Im-3m Cr(110) on R-3m Sr2NI(11-20), fit 2
functional: ML-r²SCAN+rVV10
remark: this method failed a lab check
work per unit area to separate the interface into two free surfaces: 1.44 J/m2

orthorhombic AuSn$_4$(010) covered by tetragonal Nb$_3$Si(100)
functional: ML-r²SCAN+rVV10
remark: this method failed a lab check
work per unit area to separate the interface into two free surfaces: 2.67 J/m2

cubic ScB$_{12}$(110) covered by cubic BaF$_2$(110)
functional: ML-r²SCAN+rVV10
remark: this method failed a lab check
work per unit area to separate the interface into two free surfaces: 1.09 J/m2

rhombohedral Ba$_3$Nb$_2$O$_8$(01$\bar{1}$2) covered by cubic YH$_2$(111)
functional: ML-r²SCAN+rVV10
remark: this method failed a lab check
work per unit area to separate the interface into two free surfaces: 0.79 J/m2

orthorhombic Bi$_2$TeO$_5$(100) covered by hexagonal Mg(0001)
functional: ML-r²SCAN+rVV10
remark: this method failed a lab check
work per unit area to separate the interface into two free surfaces: 1.27 J/m2

orthorhombic TiSi(110) covered by orthorhombic ZrSi(001), fit 3
functional: ML-r²SCAN+rVV10
remark: this method failed a lab check
work per unit area to separate the interface into two free surfaces: 2.63 J/m2

cubic Fe(110) covered by monoclinic CuAl(11$\bar{2}$), fit 2
functional: ML-r²SCAN+rVV10
remark: this method failed a lab check
work per unit area to separate the interface into two free surfaces: 3.73 J/m2

SiC(111)B [F$\bar{4}$3m] covered by cubic YMg(110), fit 2
functional: ML-r²SCAN+rVV10
remark: this method failed a lab check
work per unit area to separate the interface into two free surfaces: 3.97 J/m2

tetragonal AlGaAs$_2$(001) [zincblende (100)] covered by cubic BaSnO$_3$(100)
functional: ML-r²SCAN+rVV10
remark: this method failed a lab check
work per unit area to separate the interface into two free surfaces: 1.58 J/m2

rhombohedral RbHoSe$_2$(0001) covered by tetragonal SrCu$_2$O$_2$(100)
functional: ML-r²SCAN+rVV10
remark: this method failed a lab check
work per unit area to separate the interface into two free surfaces: 0.40 J/m2

Fm-3m TaN(100) on Fm-3m CaTe(100), fit 2
functional: ML-r²SCAN+rVV10
remark: this method failed a lab check
work per unit area to separate the interface into two free surfaces: 0.75 J/m2

monoclinic YNbO$_4$(010) covered by orthorhombic SiSe$_2$(010)
functional: ML-r²SCAN+rVV10
remark: this method failed a lab check
work per unit area to separate the interface into two free surfaces: 0.28 J/m2

PuBr3-type DyCl$_3$(010) covered by cubic CuI(110)
functional: ML-r²SCAN+rVV10
remark: this method failed a lab check
work per unit area to separate the interface into two free surfaces: 0.14 J/m2

orthorhombic Ag$_2$SO$_4$(011) covered by cubic ZrOS(100), fit 2
functional: ML-r²SCAN+rVV10
remark: this method failed a lab check
work per unit area to separate the interface into two free surfaces: 1.57 J/m2

cubic Ca$_3$SnO(110) covered by fcc Al(100)
functional: ML-r²SCAN+rVV10
remark: this method failed a lab check
work per unit area to separate the interface into two free surfaces: 1.05 J/m2

rhombohedral Ni$_3$S$_2$(10$\bar{1}$1) covered by 1T'-MoTe$_2$(001)
functional: ML-r²SCAN+rVV10
remark: this method failed a lab check
work per unit area to separate the interface into two free surfaces: 0.55 J/m2

orthorhombic Cu$_3$Sn(100) covered by cubic KCl(100)
functional: ML-r²SCAN+rVV10
remark: this method failed a lab check
work per unit area to separate the interface into two free surfaces: 0.34 J/m2

rhombohedral Sb$_2$Te$_2$Se(0001) covered by cubic NaBr(100)
functional: ML-r²SCAN+rVV10
remark: this method failed a lab check
work per unit area to separate the interface into two free surfaces: 0.22 J/m2

TiSi2-type RuAl$_2$(001) covered by α-SnWO$_4$(010)
functional: ML-r²SCAN+rVV10
remark: this method failed a lab check
work per unit area to separate the interface into two free surfaces: 1.03 J/m2

tetragonal Ni$_2$B(110) covered by hexagonal Ti(10$\bar{1}$1)
functional: ML-r²SCAN+rVV10
remark: this method failed a lab check
work per unit area to separate the interface into two free surfaces: 5.53 J/m2

CdS(110) [Fm$\bar{3}$m] covered by monoclinic Sr$_2$B$_2$O$_5$(101)
functional: ML-r²SCAN+rVV10
remark: this method failed a lab check
work per unit area to separate the interface into two free surfaces: 0.86 J/m2

Im-3m Cs(110) on Fd-3m Lu2Sn2O7(110), fit 2
functional: ML-r²SCAN+rVV10
remark: this method failed a lab check
work per unit area to separate the interface into two free surfaces: 1.03 J/m2

loellingite FeAs$_2$(001) covered by trigonal PtSe$_2$(0001)
functional: ML-r²SCAN+rVV10
remark: this method failed a lab check
work per unit area to separate the interface into two free surfaces: 0.96 J/m2

cubic InAs(110) covered by cubic FeS$_2$(100), fit 2
functional: ML-r²SCAN+rVV10
remark: this method failed a lab check
work per unit area to separate the interface into two free surfaces: 0.77 J/m2

orthorhombic AlGaN$_2$(010) [wurtzite (10-10)] covered by tetragonal TaTe$_4$(100), fit 2
functional: ML-r²SCAN+rVV10
remark: this method failed a lab check
work per unit area to separate the interface into two free surfaces: 0.54 J/m2

monoclinic Y$_2$SiO$_5$(20$\bar{1}$) covered by tetragonal TaMoN(001)
functional: ML-r²SCAN+rVV10
remark: this method failed a lab check
work per unit area to separate the interface into two free surfaces: 1.25 J/m2

tetragonal AgGaS$_2$(110) covered by h-YInO$_3$(10$\bar{1}$0)
functional: ML-r²SCAN+rVV10
remark: this method failed a lab check
work per unit area to separate the interface into two free surfaces: 1.19 J/m2

cubic BP(100) covered by tetragonal Ga$_2$AsP(001) [zincblende (100)]
functional: ML-r²SCAN+rVV10
remark: this method failed a lab check
work per unit area to separate the interface into two free surfaces: 2.31 J/m2

C2/c SrSiO3(10-1) on Pnma YF3(101)
functional: ML-r²SCAN+rVV10
remark: this method failed a lab check
work per unit area to separate the interface into two free surfaces: 0.93 J/m2

pyroxene-type BiGaO$_3$(001) covered by bcc V(100)
functional: ML-r²SCAN+rVV10
remark: this method failed a lab check
work per unit area to separate the interface into two free surfaces: 2.92 J/m2

I41/a SrAu2O4(112) on Cmce BaSiN2(010)
functional: ML-r²SCAN+rVV10
remark: this method failed a lab check
work per unit area to separate the interface into two free surfaces: 1.47 J/m2

Fm-3m SrO(100) on P63mc BeO(10-10)
functional: ML-r²SCAN+rVV10
remark: this method failed a lab check
work per unit area to separate the interface into two free surfaces: 1.01 J/m2